Estimated by a model fitted to DFT

| Crystal | Theory | Remark | Work of separation [J m-2] |
|---|---|---|---|
| HoS(100)/IrO2(110) | ML-r²SCAN+rVV10 | - | 3.18 |
| V3Ge(111)/RhSi(111) | ML-r²SCAN+rVV10 | - | 5.22 |
| Sm(0001)/ThCu2P2(0001) | ML-r²SCAN+rVV10 | this method failed a lab check: work of separation | 2.46 |
| KPrTe2(0001)/tetragonal BaTiO3(210) | ML-r²SCAN+rVV10 | - | 0.79 |
| TbMg(110)/Ba2ZnO3(001) | ML-r²SCAN+rVV10 | this method failed a lab check: work of separation | 1.17 |
| Mo(111)/AlB2-type YSi2(10-10) | ML-r²SCAN+rVV10 | - | 4.11 |
| P42/mnm TaO2(100) on Pm-3m ScAl3(111) | ML-r²SCAN+rVV10 | - | 1.7 |
| Pm-3m FeRh(100) on I-43m Ca4Al6O13(100) | ML-r²SCAN+rVV10 | this method failed a lab check: work of separation | 1.56 |
| B-terminated ScB2(0001) (aluminium diboride structure) with a V(110) overlayer | ML-r²SCAN+rVV10 | this method has passed no lab check, and failed one on pairs that react | 6.99 |
| Fddd TiSi2(001) on R-3 CaSnO3(01-12) | ML-r²SCAN+rVV10 | this method failed a lab check: work of separation | 1.74 |
| Sc5Si3(10-10)/Ba2Bi2O5(100) | ML-r²SCAN+rVV10 | this method failed a lab check: work of separation | 2.31 |
| TaB(101) (CrB structure) with a Be(0001) overlayer | ML-r²SCAN+rVV10 | this method has passed no lab check, and failed one on pairs that react | 3.35 |
| NaMgF3(010)/La2Sn2O7(100) | ML-r²SCAN+rVV10 | - | 0.89 |
| TaB2(10-11)/Pt(110) | ML-r²SCAN+rVV10 | - | 4.17 |
| Pd16S7(110)/KBiS2(10-14) | ML-r²SCAN+rVV10 | this method failed a lab check: work of separation | 1.28 |
| Co2MnSi(211)/TiSb2(110) | ML-r²SCAN+rVV10 | - | 2.65 |
| TiRu(110)/BaAg2(112) | ML-r²SCAN+rVV10 | - | 2.32 |
| monoclinic Ga2O3(100)/AgCd2GaS4(110) | ML-r²SCAN+rVV10 | - | 0.42 |
| B-terminated W2B(001) (CuAl2 structure) with an Os(0001) overlayer | ML-r²SCAN+rVV10 | this method has passed no lab check, and failed one on pairs that react | 4.92 |
| TaN(10-10) [P-62m]/RuO2(101) | ML-r²SCAN+rVV10 | - | 3.73 |
| TiGe2(111)/BaNb2O6(001) | ML-r²SCAN+rVV10 | this method failed a lab check: work of separation | 0.68 |
| NdS2(010)/orthorhombic BaTiO3(100) | ML-r²SCAN+rVV10 | - | 1.1 |
| R-3m Ti5Al2C3(0001) on Fm-3m Rb2Te(111) | ML-r²SCAN+rVV10 | this method failed a lab check: work of separation | 0.85 |
| HfRu(110)/ilmenite-type CaSnO3(10-14) | ML-r²SCAN+rVV10 | this method failed a lab check: work of separation | 2.95 |